Rough figures, taken from calculations and perturbed at random

monoclinic HfO2, Ag_i in charge state +1 by approximate r2SCAN → energy barrier for diffusion (excluding formation) (in all three dimensions) 2.12 eV
β-Ga2O3, Cl on the O site paired with a O vacancy carrying total charge +3 by approximate r2SCAN (remark: The guest and the vacancy have formal charges of one sign, so they may repel, and be kept together only by the definition) → energy barrier for diffusion (excluding formation) (along [0 1 0]) 1.84 eV
Al2O3 in C2/m, mobile interstitial Au with charge +1, θ-phase by approximate r2SCAN → diffusion barrier (along [0 1 0]) 0.59 eV
litharge-type SnO, B interstitial with charge +1 by approximate r2SCAN (remark: r2SCAN's barrier changed by +0.57 eV from the smaller supercell to the larger, so it may not be converged in the cell's size) → long-range migration barrier (within the (0 0 1) plane) 1.17 eV
SiC, interstitial Mn atom in charge state +2, 3C, unpaired electrons: 5 by approximate r2SCAN → migration barrier (in all three dimensions) 2.68 eV
zinc-blende ZnTe, 0 state of interstitial C by approximate HSE06 → migration barrier (in all three dimensions) 1.31 eV
TiO2, Li in interstitial configuration in charge state +1, rutile by approximate r2SCAN (remark: The lowest form's or the saddle's largest moves, in the smaller cell and then in HSE06, add up to over 0.8 Å, so HSE06's value is less sure) → migration energy (along [0 0 1]) 0.38 eV
Y2O3, interstitially diffusing Ti with charge +4, bixbyite by approximate HSE06 (remark: r2SCAN's barrier changed by -0.51 eV from the smaller supercell to the larger, so it may not be converged in the cell's size) → migration energy (in all three dimensions) 1.86 eV
InP in F-43m, Y_In + V_In complex in the -3 charge state, zinc-blende by approximate r2SCAN → migration barrier (in all three dimensions) 1.64 eV
zinc-blende ZnS, S-site Se with an adjacent S vacancy carrying total charge +2 by approximate HSE06 → kinetic barrier to long-range diffusion (in all three dimensions) 1.95 eV
garnet Y3Al5O12, Ni_int [+2], unpaired electrons: 2 by approximate r2SCAN → long-range migration barrier (in all three dimensions) 0.52 eV
zinc-blende ZnSe, +2 state of interstitial Fe atoms, unpaired electrons: 4 by approximate r2SCAN → migration barrier (in all three dimensions) 0.3 eV
In2O3 in Ia-3, interstitial palladium diffusion, bixbyite, charge +2, unpaired electrons: 2 by approximate r2SCAN (remark: The lowest form's or the saddle's largest moves, in the smaller cell and then in HSE06, add up to over 0.8 Å, so HSE06's value is less sure; If the spin changes on the way, to 0 unpaired electrons, the barrier in r2SCAN could be as low as 1.35 eV; If the spin changes on the way, to 0 unpaired electrons, the barrier in HSE06 could be as low as 1.25 eV) → hopping barrier for long-range diffusion (in all three dimensions) 1.68 eV
GeO2 in P42/mnm, interstitial Ar atom in charge state 0, rutile by approximate HSE06 → migration barrier (along [0 0 1]) 0.11 eV
silicon, Zr interstitial with charge 0, unpaired electrons: 2 by approximate r2SCAN (remark: At the lowest form or the saddle a carrier is only weakly bound, and spreads over much of the supercell) → diffusion barrier (in all three dimensions) 2.57 eV
CaF2 in Fm-3m, diffusing H interstitials in the +1 charge state, fluorite-type by approximate r2SCAN → migration barrier (in all three dimensions) 0.31 eV
Ti, Ge_Ti + V_Ti complex, hcp by approximate r2SCAN → diffusion barrier (within the (0 0 1) plane) 0.71 eV
SiO2 in P3221, O-site N with an adjacent O vacancy in charge state -1, α-quartz by approximate r2SCAN (remark: At the highest saddle the closed shell isn't the lowest electronic state) → kinetic barrier to long-range diffusion (along [0 0 1]) 5.26 eV
zinc-blende CdTe, interstitial Cu atom with charge +1 by approximate r2SCAN → migration barrier (in all three dimensions) 0.13 eV
zircon, ZrSiO4, +2 state of S_O–V_O pair by approximate HSE06 → rate-limiting migration barrier (in all three dimensions) 2.55 eV
LaAlO3, K interstitial with charge +1, rhombohedral by approximate r2SCAN → long-range migration barrier (in all three dimensions) 1.38 eV
YF3, interstitially diffusing C carrying total charge +4, orthorhombic by approximate r2SCAN → migration energy (along [0 1 0]) 2.22 eV
BAs, As-site P with an adjacent As vacancy in the +1 charge state, zinc-blende by approximate HSE06 (remark: r2SCAN's barrier changed by +0.53 eV from the smaller supercell to the larger, so it may not be converged in the cell's size; The final single points moved r2SCAN's barrier by -0.16 eV, so it depends on the k-points, or on which electronic state a run finds; In r2SCAN the search met a form with two or more host atoms on other elements' sites, 4.3 eV under the path's top; In r2SCAN a state with 2 unpaired electrons is lower at the lowest form or the saddle, and no path was calculated in it) → migration energy (in all three dimensions) 5.52 eV
Sc2O3, C interstitial in the -2 charge state, bixbyite by approximate r2SCAN → migration energy (in all three dimensions) 2.04 eV
rhombohedral LiTaO3, Pd interstitial, q = 0 by approximate HSE06 (remark: In r2SCAN a form with the displaced host atom further from the guest, or the host further rearranged, lies up to 0.4 eV below the lowest compact form) → migration enthalpy (within the (0 0 1) plane) 0.37 eV
zinc-blende GaP, Hf_Ga with a neighbouring V_Ga in charge state -2 by approximate HSE06 → energy barrier for diffusion (excluding formation) (in all three dimensions) 2.06 eV
TaN, P_N–V_N complex, WC-type by approximate r2SCAN → activation energy for migration (within the (0 0 1) plane) 4.77 eV
Cu, Cu-site Mo with an adjacent Cu vacancy, fcc by approximate r2SCAN → diffusion barrier (in all three dimensions) 1.04 eV
YOF in R-3m, beryllium migration by the vacancy mechanism, rhombohedral, on Y's site, paired with a vacancy of Y, charge -4 by approximate HSE06 (remark: The guest and the vacancy have formal charges of one sign, so they may repel, and be kept together only by the definition; The lowest form's or the saddle's largest moves, in the smaller cell and then in HSE06, add up to over 0.8 Å, so HSE06's value is less sure) → migration barrier (within the (0 0 1) plane) 2.02 eV
Ta in Im-3m, W hopping via vacancies, bcc, on Ta's site, paired with a vacancy of Ta by approximate r2SCAN → rate-limiting migration barrier (in all three dimensions) 1.32 eV
HfSiO4 in I41/amd, interstitial silver diffusion, zircon-type, charge 0, unpaired electrons: 1 by approximate HSE06 → rate-limiting migration barrier (along [0 0 1]) 0.26 eV
fluorite-type NiSi2, Co on Ni moving with a neighbouring V_Ni by approximate r2SCAN (remark: The final single points moved r2SCAN's barrier by +0.30 eV, so it depends on the k-points, or on which electronic state a run finds; In r2SCAN the search met a form with two or more host atoms on other elements' sites, 2.0 eV under the path's top; The r2SCAN search in 96 sites also met a path whose top is at only about 3.0 eV) → kinetic barrier to long-range diffusion (in all three dimensions) 4.3 eV